Calculated results with some random noise added

We ran approximate HSE06 hybrid DFT on a vacancy–Ca defect pair (V_O–Ca_Hf) in monoclinic hafnium dioxide and found that its binding energy Eb ((Ca_Hf–V_O)⁻¹ formed from Ca_Hf⁻² + V_O⁺¹, > 0 is attractive) is 1.4 eV.